Formula & Symmetry & Case & Method & Remark & Result \\
\hline
HgPbP14 & Pnma & B on P's site & ML-HSE06 & further charges may be stable & (0/-) CTL above the VBM 0.85 eV \\
bilayer LuTe$_3$ & - & - & ML-r²SCAN+rVV10 & this method failed a lab check & separation work 0.391 J/m^2 \\
Ba$_2$SrCa$_6$ & P$\bar{3}$m1 & - & ML-r2SCAN & - & ΔH$_f$ 0.03 eV atom⁻¹ \\
GaAlN$_2$ & Pmc2$_1$ & N vacancy, at the chemical potential limit most favorable to the defect & ML-r²SCAN with HSE06 band edges & further charges may be stable & ΔH$_f$ (E$_F$ = E$_{VBM}$ + E$_g$/2) 2.35 eV \\
Ta$_6$PdAu & Pm$\bar{3}$ & - & ML-r2SCAN & - & Drude plasma frequency 3.27 eV \\
SrZr(PO4)2 & P-1 & interstitial H, in the growth that favours it most & ML-r²SCAN with HSE06 band edges & further charges may be stable & ΔH$_f$ (E$_F$ = E$_{VBM}$ + E$_g$/2) 0.85 eV \\
Al & Fm$\bar{3}$m & Ge at infinite dilution & ML-r2SCAN & - & impurity solution energy relative to its pure element 0.68 eV \\
(0001) Ga$_3$Al$_2$N$_5$ surface & P$\bar{6}$m2 & from the bulk band edges & ML-HSE06 & - & VBM depth below vacuum 5.87 eV \\
Na$_2$CoGa$_2$O$_6$ & C2/m & neutral O vacancy, oxygen chemical potential at its upper limit & ML-r2SCAN & - & formation energy E$_f$ 2.71 eV \\
Hf$_3$AlB$_8$ & P6/mmm & neutral Hf vacancy, hafnium chemical potential at its upper limit & ML-r2SCAN & - & formation energy E$_f$ 3.53 eV \\
Rb$_2$Li$_{14}$Ce$_3$O$_{14}$ & Immm & Ce vacancy, at the chemical potential limit most favorable to the defect & ML-r²SCAN with HSE06 band edges & further charges may be stable & ΔH$_f$ (E$_F$ = E$_{VBM}$ + E$_g$/2) 4.64 eV \\
Ba$_3$ScAsWN$_4$ & Cm & - & ML-r²SCAN, quasi-harmonic to first order & - & average linear CTE at room temperature (r2SCAN) 9.2 ×10⁻⁶ K⁻¹ \\
NiCrO$_3$ & R$\bar{3}$ & - & ML-r2SCAN & - & predicted E$_g$ 0.05 eV \\
NbNiCu & Immm & - & ML-r2SCAN & - & Drude plasma frequency 5.60 eV \\
(10$\bar{1}$) C$_3$O$_5$ surface & C2/c & - & ML-r²SCAN+rVV10 & - & surface energy per unit area 0.17 J/m^2 \\
CdBe$_3$Te$_4$ & P$\bar{4}$3m & Te on the Cd site, at the chemical potential limit most favorable to the defect & ML-r²SCAN with HSE06 band edges & further charges may be stable & ΔH$_f$ (E$_F$ = E$_{VBM}$ + E$_g$/2) 2.06 eV \\
LaTi6O12 & C2/m & - & ML-r2SCAN & - & ΔH$_f$ -3.36 eV atom⁻¹ \\
cubic SrSe(100)/SiO$_2$(100) [P4$_1$2$_1$2] heterointerface & - & - & ML-r²SCAN+rVV10 with HSE06 band edges & - & valence-band offset (SrSe minus SiO$_2$) 2.97 eV \\
Cs$_5$Y$_4$In$_6$Ag$_5$S$_{20}$ & Cm & - & ML-r2SCAN & - & electronic part of the relative permittivity (ε$_{el}$) 5.22 \\
FrCs$_4$Mn$_2$Tl$_2$Br$_2$Cl$_{18}$ & P4/mmm & - & ML-r²SCAN+rVV10 & - & compression modulus 18.9 GPa \\
cubic MgSe(100)/GaSe(0001) [P6$_3$/mmc] heterointerface & - & - & ML-r²SCAN+rVV10 with HSE06 band edges & - & valence-band offset (MgSe minus GaSe) 0.03 eV \\
PdSi$_3$P$_4$ & Pmn2$_1$ & - & ML-r2SCAN & - & ε$_s$ 17.0 \\
Fm-3m Au(111) on P-3m1 CaZn2P2(10-11) & - & - & ML-r²SCAN+rVV10 with HSE06 band edges & this method failed a lab check & electron injection barrier 1.10 eV \\
ZnSn(SO$_4$)$_3$ & R3c & - & ML-r2SCAN & - & hole mass 8.6 m_e \\